formula; space group; theory; ħω_p [eV]
Li17Ag3As6; No. 157; ML-DFT-r2SCAN; 1.47
La2ScRhPd2Sn3; No. 38; ML-DFT-r2SCAN; 2.74